# Approximate values from a learned model (not first-principles results)

ML-DFT (r2SCAN) run on rhombohedral CaMg3(GeO3)4 in R32, neutral calcium-site vacancy, Ca-rich finished: formation energy E_f = 10.94 eV
ML-DFT (r2SCAN) run on V2Ga5–In2AsP (001) interface finished: areal energy density of the interface = 0.93 J m-2